Surrogate-model predictions for materials that may not exist (not first-principles results):

When Rh vacancy migration in RhTh3Te2 in P4/mmm, No. 123 (path: the easiest) is calculated with ML-r²SCAN on a learned potential's paths, the diffusion barrier is 1.87 eV.
When diffusion of interstitial Sr in SrTa2O6 (strontium metatantalate) in C2/c, No. 15 (ion charge: 2, path: the easiest) is calculated with ML-HSE06 on a learned potential's paths, the diffusion barrier is 2.31 eV.
We ran ML-r²SCAN on a learned potential's paths on Ag vacancy migration in Ag2CdGeTe2S2 in C2, No. 5 (ion charge: 1, path: the easiest) and found that its diffusion barrier is 0.46 eV.
When O vacancy migration in Ti2SiO6 in P-1, No. 2 (ion charge: -2, path: the easiest) is calculated with ML-r²SCAN on a learned potential's paths, the diffusion barrier is 0.77 eV.
When O vacancy migration in Th3SnO8 in P2, No. 3 (ion charge: -2, path: the easiest) is calculated with ML-r²SCAN on a learned potential's paths, the diffusion barrier is 0.66 eV.
We ran ML-HSE06 on a learned potential's paths on diffusion of interstitial Mg in CaMgTe2 in Pmmn, No. 59 (ion charge: 2, path: the easiest) and found that its diffusion barrier is 0.50 eV.
When As vacancy migration in EuAl2As2O7 in R32, No. 155 (ion charge: 2, path: the easiest) is calculated with ML-r²SCAN+U on a learned potential's paths, the diffusion barrier is 1.62 eV.
We ran ML-r²SCAN+rVV10 on a learned potential's paths on Ca vacancy migration in Ca5Be15As32 in Pm-3, No. 200 (ion charge: 2, path: the easiest) and found that its diffusion barrier is 1.87 eV.
We ran ML-r²SCAN on a learned potential's paths on diffusion of interstitial Rh in Sc2Rh3Pt2 in R3m, No. 160 (path: the easiest) and found that its diffusion barrier is 0.54 eV.
When K vacancy migration in KRaP3O9 in P-6c2, No. 188 (ion charge: 1, path: the easiest) is calculated with ML-HSE06 on a learned potential's paths, the diffusion barrier is 0.88 eV.
We ran ML-r²SCAN+U on a learned potential's paths on Ca vacancy migration in Ca2W3O8 in P6_3mc, No. 186 (ion charge: 2, path: the easiest) and found that its diffusion barrier is 1.04 eV.
When O vacancy migration in NiSiO3 (nickel metasilicate) in R-3, No. 148 (ion charge: -2, path: the easiest) is calculated with ML-r²SCAN+U on a learned potential's paths, the diffusion barrier is 1.29 eV.
When Al migration by the vacancy mechanism in BeAl2GeAs4 in P3 (charge: 3, path: the easiest) is calculated with ML-r²SCAN+rVV10 on a learned potential's paths, the diffusion barrier is 1.78 eV.
When O vacancy migration in Y4TiRu7O17 in Fmmm, No. 69 (path: the easiest) is calculated with ML-r²SCAN on a learned potential's paths, the diffusion barrier is 1.11 eV.
When W vacancy migration in Ti2WO7 in P2_1/m, No. 11 (ion charge: 2, path: the easiest) is calculated with ML-r²SCAN on a learned potential's paths, the diffusion barrier is 2.59 eV.
We ran ML-r²SCAN+rVV10 on a learned potential's paths on As vacancy migration in TeAs2 in P-3m1, No. 164 (path: the easiest) and found that its diffusion barrier is 0.93 eV.
We ran ML-r²SCAN on a learned potential's paths on B vacancy migration in AlB2 (aluminium diboride) in P6/mmm, No. 191 (path: the easiest) and found that its diffusion barrier is 1.86 eV.
When Fe migration by the vacancy mechanism in Ta2MnFe5W16 in Cmc21 (path: the easiest) is calculated with ML-r²SCAN on a learned potential's paths, the diffusion barrier is 2.03 eV.
We ran ML-HSE06 on a learned potential's paths on Ba vacancy migration in BaSr3Mn4O12 in P4/mmm, No. 123 (ion charge: 2, path: the easiest) and found that its diffusion barrier is 4.61 eV.
When Ba vacancy migration in Ba3As4 in Fdd2, No. 43 (path: the easiest) is calculated with ML-HSE06 on a learned potential's paths, the diffusion barrier is 0.86 eV.
We ran ML-r²SCAN on a learned potential's paths on diffusion of interstitial Be in Be2ZnS3 in P2_1, No. 4 (ion charge: 1, path: the easiest) and found that its diffusion barrier is 0.72 eV.
We ran ML-HSE06 on a learned potential's paths on Ti vacancy migration in Ca2ZnTiO5 in Fmm2, No. 42 (ion charge: 3, path: the easiest) and found that its diffusion barrier is 2.06 eV.
When Pd migration by the vacancy mechanism in Pd9PtGa2 in P4/mmm (path: the easiest) is calculated with ML-r²SCAN on a learned potential's paths, the diffusion barrier is 0.87 eV.
When Te vacancy migration in Ta2V3Sn8Te12Pt5 in P4mm, No. 99 (path: the easiest) is calculated with ML-r²SCAN on a learned potential's paths, the diffusion barrier is 1.63 eV.
We ran ML-r²SCAN+U on a learned potential's paths on Ra vacancy migration in Ra4Sn3O10 in Cmce, No. 64 (ion charge: 2, path: the easiest) and found that its diffusion barrier is 1.58 eV.
When Ga vacancy migration in Ga3Ge in Pm-3n, No. 223 (path: the easiest) is calculated with ML-r²SCAN on a learned potential's paths, the diffusion barrier is 0.22 eV.
We ran ML-r²SCAN on a learned potential's paths on diffusion of interstitial Sr in PtSr in P2_13, No. 198 (path: the easiest) and found that its diffusion barrier is 0.22 eV.
When Cd migration by the interstitial mechanism in CdS in Fm-3m (charge: 2, path: the easiest) is calculated with ML-r²SCAN+rVV10 on a learned potential's paths, the diffusion barrier is 0.28 eV.
We ran ML-r²SCAN on a learned potential's paths on O vacancy migration in Sc2HgO in Cmcm, No. 63 (path: the easiest) and found that its diffusion barrier is 2.49 eV.
When O migration by the vacancy mechanism in AlCr4O12 in R3c (charge: -2, path: the easiest) is calculated with ML-HSE06 on a learned potential's paths, the diffusion barrier is 0.79 eV.
We ran ML-r²SCAN on a learned potential's paths on O migration by the vacancy mechanism in YGaO3 in Pnma (charge: -2, path: the easiest) and found that its diffusion barrier is 0.58 eV.
We ran ML-HSE06 on a learned potential's paths on diffusion of interstitial Se in Si24PoSe47 in P1, No. 1 (path: the easiest) and found that its diffusion barrier is 0.75 eV.